Formula & Symmetry & Method & Result \\
\hline
CaAu3O5 (131) & #63 & ML-DFT-r2SCAN & γ_surf 0.78 J/m² \\
C10H10N4O3 & #5 & ML-r2SCAN+rVV10 & ΔHf -0.16 eV/atom \\